Read every value below as a machine-learned estimate of what the stated method would give, not as a calculation or measurement. Some random noise has been added.

For reference, the ML-DFT-r2SCAN energy of segregation (dopant at the optimal interface site minus dopant in the semiconductor) for the Cl interstitial at the interface of Ge(111) with an overlayer of Hf5Ge3 (remark: an idealized interface) is -4.1 eV.
For one Zr atom in an interstitial position located at the Ge(001)/ScSi boundary (remark: an idealized interface), the interfacial segregation energy (energy at the preferred interface site, taking the semiconductor interior as zero) expected from ML-DFT-r2SCAN is -2.4 eV.
Modelling an extra C atom between lattice sites in the interfacial region of Ca/Si(001) (remark: an idealized interface) with ML-DFT-r2SCAN, one finds that the segregation energy (final minus initial energy as the dopant leaves the semiconductor interior for the best interface site) is about -2.7 eV.
For the Ni5Ga3/Si(111) heterointerface hosting an interstitial Al atom (remark: an idealized interface), the ML-DFT-r2SCAN minimum segregation energy (interface minus semiconductor interior, at the most favourable site) is -2.7 eV.
